Rough figures, taken from calculations and perturbed at random

approximate HSE06 gives C on the O sublattice and a single Ca atom replacing Zr side by side in monoclinic ZrO2 a charge-conserving binding energy for C_O(-2) + Ca_Zr(-2) → C_O–Ca_Zr(-4) of -2.02 eV.

approximate HSE06 gives aluminum on the silicon site next to a vacant silicon site in 4H-SiC (remark: Al_Si–v_Si(-1) can rearrange into a lower defect; Al_Si–v_Si can rearrange into a lower defect; v_Si can rearrange into a lower defect) a fixed-charge binding energy (q = -1) of 0.14 eV.

approximate HSE06 gives F on O's site next to Ga on Al's site in theta-Al2O3 (C2/m) a binding energy, neutral complex from neutral partners of 0.7 eV.

approximate HSE06 gives the Se_Si-Se_Si complex in diamond cubic Si an association energy for Se_Si(0) + Se_Si(+1) → Se_Si–Se_Si(+1) of 1.67 eV.